# Predictions of a model fitted to DFT for real and hypothetical materials (not calculations)

Compound, Symmetry, Method, Result
LuMn6Ge6, P6/mmm, ML-DFT-r2SCAN, d ln μ/d ln V of the magnetic moment μ 1.1
PtCrSnO6, P42nm, ML-DFT-r2SCAN, cell volume per atom 11 A^3/atom
C28H32MgO9, C2, ML-r2SCAN+rVV10 shifted to the HSE06 gap, Abbe number (νd) 26
CaCoP, Pnma, ML-r2SCAN+rVV10, characteristic Debye temperature Θ 457 K